According to ML-DFT-r2SCAN, YBO₃ [No. 61] has an E_form of -3.35 eV atom⁻¹.